## (010)-oriented monoclinic SrY<sub>2</sub>TiO<sub>6</sub> surface (P2<sub>1</sub>/c, No. 14), from the bulk band edges
ML-r2SCAN meta-GGA results
ionization potential: 5.72 eV

## (01-12)-oriented rhombohedral Ga<sub>9</sub>Sb<sub>7</sub>Se<sub>9</sub> surface (R3, No. 146), from the bulk band edges
ML-HSE06 hybrid DFT results
ionization potential: 5.33 eV

## (11-20)-oriented rhombohedral Ge<sub>4</sub>Te<sub>3</sub>Se surface (R3m, No. 160), from the bulk band edges
ML-HSE06 hybrid DFT results
ionization potential: 4.57 eV

## (411)-oriented cubic Li<sub>3</sub>NbS<sub>4</sub> surface (I-43m, No. 217), from the bulk band edges
ML-HSE06 hybrid DFT results
ionization potential: 6.44 eV

## MnCoSi4 (I41/acd), (110) surface, from the bulk band edges
ML-HSE06 hybrid DFT results
ionization potential: 5.15 eV

## C11H11NOS2 (P-1), (1-11) surface, from the bulk band edges
ML-r2SCAN+U results
ionization potential: 5.31 eV

## Mg2TiO4 (P4322), (110) surface, from the bulk band edges
ML-r2SCAN meta-GGA results
ionization potential: 6.52 eV

## tetragonal lutetium orthovanadate (LuVO<sub>4</sub>) (I4<sub>1</sub>/a, No. 88), (101) surface, from the bulk band edges
ML-HSE06 hybrid DFT results
ionization potential: 7.08 eV

## (10-10)-oriented hexagonal La<sub>3</sub>MnGaS<sub>7</sub> surface (P6<sub>3</sub>, No. 173), from the bulk band edges
ML-HSE06 hybrid DFT results
ionization potential: 5.66 eV

## LiTiSCl3 (P-31m), (0001) surface, from the bulk band edges
ML-HSE06 hybrid DFT results
ionization potential: 7.54 eV

## (10-10)-oriented trigonal TlCr(SeO<sub>4</sub>)<sub>2</sub> surface (P-3, No. 147), from the bulk band edges
ML-HSE06 hybrid DFT results
ionization potential: 8.98 eV

## (201)-oriented monoclinic Li<sub>5</sub>TaO<sub>5</sub> surface (C2/m, No. 12), from the bulk band edges
ML-HSE06 hybrid DFT results
ionization potential: 6.16 eV